Machine-learning estimates, not calculations

With ML-predicted r2SCAN+rVV10, we obtain for hexagonal NdGa2(10-11) grown on tetragonal ZrAl3(001) a work of separation of 2.3 J/m².
Calculations on face-centered cubic Au(110) grown on rhombohedral RbErO2(10-14) with ML-predicted r2SCAN+rVV10 (remark: this method failed a lab check: work of separation) yield a work of separation of 0.9 J/m².